Surrogate-model predictions

- TaB(111) covered by Rh(001): ML-r2SCAN+rVV10 (remark: this method has passed no lab check, and failed one on pairs that react) interface separation energy 5.8 J/m^2